1. GaAs/Cd0.3125Mg0.6875Se on In0.875Al0.125As(001): ML-HSE06 + SOC (remark: this method failed a lab check) Ec(second layer) - Ec(first layer) 0.59 eV
2. ZnSe0.3125Te0.6875/In0.375Al0.625P on AlAs0.8125P0.1875(001): ML-HSE06 + SOC (remark: this method failed a lab check) Ec(second layer) - Ec(first layer) -0.38 eV
3. junction between Ga0.5625Al0.4375As and Ge0.96875Si0.03125 grown on GaAs(001): ML-HSE06 + SOC (remark: this method failed a lab check) Ec(second layer) - Ec(first layer) -0.30 eV
4. Al0.125Ga0.875N/In0.1875Al0.375Ga0.4375N on GaN(0001): ML-HSE06 + SOC (remark: this method failed a lab check) Ec(second layer) - Ec(first layer) -0.25 eV
5. Al0.25Ga0.75Sb/InAs on ZnTe(001): ML-HSE06 + SOC (remark: this method failed a lab check) Ec(second layer) - Ec(first layer) -1.14 eV
6. junction between MgTe0.5625Se0.4375 and ZnTe grown on Zn0.8125Mg0.1875Te(001): ML-HSE06 + SOC (remark: this method failed a lab check) Ec(second layer) - Ec(first layer) 0.02 eV
7. Si0.25Ge0.75/Si0.1875Ge0.8125 on Si0.34375Ge0.65625(001): ML-HSE06 + SOC (remark: this method failed a lab check) Ec(second layer) - Ec(first layer) 0.04 eV
8. AlAs0.75Sb0.25/In0.1875Al0.6875Ga0.125As on InP(001): ML-HSE06 + SOC (remark: this method failed a lab check) Ec(second layer) - Ec(first layer) 0.06 eV
9. junction between MgSe and GaSb0.9375As0.0625 grown on GaSb(110): ML-HSE06 + SOC (remark: this method failed a lab check) Ec(second layer) - Ec(first layer) -0.24 eV
10. junction between Ga0.125In0.875Sb and Al0.375In0.625Sb grown on GaSb(001): ML-HSE06 + SOC (remark: this method failed a lab check) Ec(second layer) - Ec(first layer) 0.46 eV
11. junction between AlSb0.9375As0.0625 and Al0.8125Ga0.1875As0.5Sb0.5 grown on InP(001): ML-HSE06 + SOC (remark: this method failed a lab check) Ec(second layer) - Ec(first layer) 0.07 eV
12. Zn0.875Cd0.125Se/In0.125Ga0.875As0.9375P0.0625 on GaAs(001): ML-HSE06 + SOC (remark: this method failed a lab check) Ec(second layer) - Ec(first layer) -0.10 eV